Rh5CuIn6 [Immm] by ML-r2SCAN meta-GGA => reflectance (633 nm) 49.2 %
Ta₂CoTe₆ [C2/m] by ML-r2SCAN+rVV10 => reflectance (633 nm) 39.0 %
CaYAs₆Au₈ [P4/mmm] by ML-r2SCAN meta-GGA => reflectance (633 nm) 51.4 %
Y₄Fe₃Rh [P4/mmm] by ML-r2SCAN meta-GGA => reflectance (633 nm) 51.9 %